# Surrogate-model predictions for possibly hypothetical materials (not calculations)

Formula & Symmetry & Method & Electron effective mass [mₑ] \\
\hline
Na2Se2 & P63/mmc & ML-DFT-r2SCAN & 0.29 \\
triclinic CuTePdF₈ & No. 2 & ML-DFT-r2SCAN & 7.4 \\